According to ML-DFT-r2SCAN, Mg₄CaO₅ (I4/m) has a hole mass (in the ab plane) of 2.6 m_e.